Estimates for ideal, clean interfaces

formula; theory; remark; W_sep [J/m²]
Cu(111) on GaPO4(01−12); ML-r2SCAN+rVV10; this method failed a lab check: a work of adhesion's change between two substrates; 0.88
Sr(0001)/Er(0001) interface; ML-r2SCAN+rVV10; -; 1.43
Im-3m Nb(100) on Pm-3m MgAg(100); ML-r2SCAN+rVV10; -; 3.37
P-421c Pd4S(001) on P21/c TaON(100); ML-r2SCAN+rVV10; this method failed a lab check: work of separation; 1.55
Fm-3m NdTe(100) on Ia-3 AgSbF6(100); ML-r2SCAN+rVV10; this method failed a lab check: work of separation; 2.57
Hf5Si3(10-10)/NdCd(110) interface; ML-r2SCAN+rVV10; -; 2.83
NiSi2(110)/LaRh2(110) interface; ML-r2SCAN+rVV10; -; 3.34
TiW(110) [bcc (110)]/SrMnO3(110) interface; ML-r2SCAN+rVV10; this method failed a lab check: work of separation; 3.81